Neural-network predictions

Within ML-r²SCAN+rVV10, Pd(PF6)2 (P212121) (remark: without LO-TO splitting) is found to have a highest-frequency Γ mode without LO–TO splitting of 1006 cm^-1. A neutral Mn vacancy in CoMn3 (P-6m2) (Mn-rich) was studied in ML-r2SCAN, where its formation enthalpy equals 1.37 eV.